Output of a DFT surrogate for real and hypothetical materials

With ML-HSE06 + spin-orbit coupling, we obtain for In0.0625Al0.9375As0.5625P0.4375/Al0.25Ga0.75As on GaAs(001) a predicted bandgap of Al0.25Ga0.75As of 1.62 eV.
Calculations on the point defect N_O in lanthanum scandium aluminum oxide (La2ScAlO6) [P2_1/c] with ML-DD-RSH-CAM (remark: further charges may be stable) yield a (0/1-) defect level below the bottom of the conduction band of 4.24 eV.
With ML-r2SCAN shifted to the HSE06 gap, we obtain for barium mercury hydride (BaHg2H6) [P-31m] an index of refraction at 589 nm for light polarized perpendicular to the c-axis of 2.35.
Calculations on tantalum titanium oxide (Ta3Ti3O5) [R-3m] with ML-DFT-r2SCAN yield a Young's modulus (Y) of 300 GPa.
Calculations on MoNd2O6 [P-1] with ML-r2SCAN shifted to the HSE06 gap yield an optical absorption edge at 1 μm⁻¹ (direct transitions only) of 3.97 eV.
Calculations on CrNbO5 [Pnma] with ML-r2SCAN+U yield an energy gain of the FM state over the most stable alternative spin configuration of 1 meV per magnetic atom.
Calculations on silver copper bromide (Ag2CuBr3) [P3m1] with ML-r2SCAN+rVV10 yield an n-type DOS effective mass of 0.233 m0.
Calculations on Ca3NCl3 [P2_1/m] with ML-r2SCAN + spin-orbit coupling yield a hole-band spin splitting of 0.00 meV.
With ML-DFT-r2SCAN, we obtain for HfNi4Au intermetallic [F-43m] an interband contribution to ε2 at 1.25 eV of 50.3.
With ML-r2SCAN with HSE06 band edges, we obtain for Pt on La's site in La2SrPtO6 [P21/c] (in the growth that favours it most) (remark: further charges may be stable) a formation energy at the VBM for charge state +1 of 1.37 eV.
With ML-DFT-r2SCAN, we obtain for Al2MoO6 [C2] a r2SCAN band gap without spin-orbit coupling of 2.96 eV.
With ML-r2SCAN + spin-orbit coupling, we obtain for BaCaUPbO6 [R3] a magnitude of the conduction-band spin splitting of 42.5 meV.
Calculations on Ir3Te2Se4 [C2/m] with ML-DFT-r2SCAN yield an energy of formation including the spin-orbit interaction of -0.35 eV/atom.
With ML-DFT-r2SCAN, we obtain for barium lanthanum titanium oxide (BaLa4Ti3O13) [P1] a valence-band density-of-states effective mass of 7.0 m0.
Calculations on Cs7Ba8Nb8(SH)S31 [P1] with ML-HSEsol yield an atomic volume of 31.6 Å3/atom.
Calculations on CeSc2Rh intermetallic [Pnma] with ML-DFT-r2SCAN yield a root mean square (RMS) electron velocity on the Fermi surface of 1.43 ×10⁵ m/s.